Q: What does ML-r2SCAN meta-GGA give for MnAu₂SrGe (space group P4/nmm)?
A: The v_m is 1.88 km/s.

Q: What does ML-r2SCAN meta-GGA give for CoSiTe (space group Pca2₁)?
A: The v_m is 3.90 km/s.